Learned estimates of DFT results for real and hypothetical materials (not calculations):

1. a-Se0.8As0.11S0.09: ML-r2SCAN with HSE06's shift (remark: a learned potential made the glass; this method failed a lab check) estimated Tauc gap 1.53 eV
2. Au8 In1 Pt2 Rh2 Ti3 (space group #99): ML-r2SCAN estimated band gap 0.00 eV
3. O7 Pb1 Sn3 V1 (space group #148), T = 300 K: ML-r2SCAN+rVV10 isotopically pure lattice thermal conductivity 3.05 W/(m K)
4. Be1 F3 Na1 (space group #15): ML-r2SCAN (remark: without LO-TO splitting) top optical phonon 943 cm⁻¹